Estimates for ideal, clean interfaces

P63/mmc Be(0001) on I-42d AgGaSe2(101) | ML-estimated r2SCAN+rVV10 (remark: this method failed a lab check: work of separation) | work per unit area to separate the interface into two free surfaces: 1.1 J m-2
Fm-3m ZrO2(110) on P-3m1 Pr2O2S(0001) | ML-estimated r2SCAN+rVV10 | work per unit area to separate the interface into two free surfaces: 1.6 J m-2
P63mc MoN(10-10) on Pnma ZrPtGe(100) | ML-estimated r2SCAN+rVV10 | work per unit area to separate the interface into two free surfaces: 3.9 J m-2
Cm AlGa3N4(010) [wurtzite (11-20)] on R-3 ZnSnF6(01-12) | ML-estimated r2SCAN+rVV10 | work per unit area to separate the interface into two free surfaces: 1.1 J m-2
Na(111) [Im$\bar{3}$m] on AuSn(0001) [P6$_{3}$/mmc] | ML-estimated r2SCAN+rVV10 | work per unit area to separate the interface into two free surfaces: 1.8 J m-2
BaNbO$_{3}$(100) [Pm$\bar{3}$m] on LiAlSi(110) [F$\bar{4}$3m] | ML-estimated r2SCAN+rVV10 (remark: this method failed a lab check: work of separation) | work per unit area to separate the interface into two free surfaces: 1.3 J m-2
CuPd(110)/NaTaO$_{3}$(010) (orthorhombic perovskite type) interface | ML-estimated r2SCAN+rVV10 (remark: this method failed a lab check: a work of adhesion's change between two substrates) | reversible work per unit area to separate the interface into two free surfaces: 0.7 J m-2
Pd$_{3}$Sn(100) [Pm$\bar{3}$m] on PaAs(100) [Fm$\bar{3}$m] | ML-estimated r2SCAN+rVV10 | work per unit area to separate the interface into two free surfaces: 3.4 J m-2
I-43m Li3NbO4(100) on C2/m Ga2O3(100) | ML-estimated r2SCAN+rVV10 | work per unit area to separate the interface into two free surfaces: 1.6 J m-2
Co$_{3}$O$_{4}$(110) [Fd$\bar{3}$m] on SrTiO$_{3}$(110) [Pm$\bar{3}$m] | ML-estimated r2SCAN+rVV10 | work per unit area to separate the interface into two free surfaces: 2.6 J m-2
Cmcm YSi(010) on P-31m Ta2N(10-10) | ML-estimated r2SCAN+rVV10 | work per unit area to separate the interface into two free surfaces: 2.5 J m-2
Pnma CaZrO3(010) on Cmc21 SrBi2Ta2O9(100) | ML-estimated r2SCAN+rVV10 | work per unit area to separate the interface into two free surfaces: 1.8 J m-2
P4/mbm V3B2(100) on P6/mmm NbB2(10-11) | ML-estimated r2SCAN+rVV10 | work per unit area to separate the interface into two free surfaces: 4.3 J m-2
Pd(001)/TaN(10$\bar{1}$1) (ε-TaN structure) interface | ML-estimated r2SCAN+rVV10 (remark: this method has passed no lab check, and failed one on pairs that react) | reversible work per unit area to separate the interface into two free surfaces: 3.6 J m-2
Li(110)/VSi-terminated V$_{3}$Si(001) (A15 type) interface | ML-estimated r2SCAN+rVV10 (remark: this method has passed no lab check, and failed one on pairs that react) | reversible work per unit area to separate the interface into two free surfaces: 2.2 J m-2
LaSn$_{3}$(100) [Pm$\bar{3}$m] on Cu(100) [Fm$\bar{3}$m] | ML-estimated r2SCAN+rVV10 | work per unit area to separate the interface into two free surfaces: 2.2 J m-2
P6/mmm MgB2(0001) on Pm-3m PdCu3(111) | ML-estimated r2SCAN+rVV10 | work per unit area to separate the interface into two free surfaces: 3.9 J m-2
TiAl$_{3}$(001) [I4/mmm] on Ba$_{4}$Sb$_{2}$O(001) [I4/mmm] | ML-estimated r2SCAN+rVV10 (remark: this method failed a lab check: work of separation) | work per unit area to separate the interface into two free surfaces: 1.2 J m-2
CoGe$_{2}$(201) [Cmce] on YTaO$_{4}$(001) [P2/c] | ML-estimated r2SCAN+rVV10 (remark: this method failed a lab check: work of separation) | work per unit area to separate the interface into two free surfaces: 0.6 J m-2
TaON(100) [P2$_{1}$/c] on K$_{3}$OI(110) [Pm$\bar{3}$m] | ML-estimated r2SCAN+rVV10 | work per unit area to separate the interface into two free surfaces: 0.5 J m-2
ScB$_{12}$(111) [Fm$\bar{3}$m] on Ti$_{2}$C(111) [Fd$\bar{3}$m] | ML-estimated r2SCAN+rVV10 | work per unit area to separate the interface into two free surfaces: 8.5 J m-2
Fm-3m Mg2Sn(111) on P-3m1 La2O2Se(0001) | ML-estimated r2SCAN+rVV10 | work per unit area to separate the interface into two free surfaces: 0.9 J m-2
NaCl(100) [Fm$\bar{3}$m] on Ba$_{2}$HfS$_{4}$(001) [I4/mmm] | ML-estimated r2SCAN+rVV10 | work per unit area to separate the interface into two free surfaces: 0.3 J m-2
ZrB$_{12}$(111) [Fm$\bar{3}$m] on TiW(111) [Fd$\bar{3}$m] [bcc (111)] | ML-estimated r2SCAN+rVV10 | work per unit area to separate the interface into two free surfaces: 5.7 J m-2
NbPd$_{3}$(001) [I4/mmm] on Tc(0001) [P6$_{3}$/mmc] | ML-estimated r2SCAN+rVV10 | work per unit area to separate the interface into two free surfaces: 5.1 J m-2
Al(110) [Fm$\bar{3}$m] on V$_{3}$Sb(110) [Pm$\bar{3}$n] | ML-estimated r2SCAN+rVV10 | work per unit area to separate the interface into two free surfaces: 4.8 J m-2
Pm-3m TmAu(110) on Imm2 Cu2SnTe3(121) | ML-estimated r2SCAN+rVV10 | work per unit area to separate the interface into two free surfaces: 1.7 J m-2
BaMgF$_{4}$(010) [Cmc2$_{1}$] on La$_{2}$O$_{2}$Te(103) [I4/mmm] | ML-estimated r2SCAN+rVV10 | work per unit area to separate the interface into two free surfaces: 0.6 J m-2
R32 Ni3Se2(11-20) on Pm-3m HoHg(110) | ML-estimated r2SCAN+rVV10 | work per unit area to separate the interface into two free surfaces: 2.8 J m-2
Ce(111)/TiAl-terminated Ti$_{3}$AlC(111) (antiperovskite type) interface | ML-estimated r2SCAN+rVV10 (remark: this method has passed no lab check, and failed one on pairs that react) | reversible work per unit area to separate the interface into two free surfaces: 2.8 J m-2
P63/m Nb3Te4(10-10) on Pm-3m HoTl(110) | ML-estimated r2SCAN+rVV10 | work per unit area to separate the interface into two free surfaces: 1.7 J m-2
I41/amd CaCrO4(101) on R-3m CuGaO2(01-12) | ML-estimated r2SCAN+rVV10 | work per unit area to separate the interface into two free surfaces: 0.9 J m-2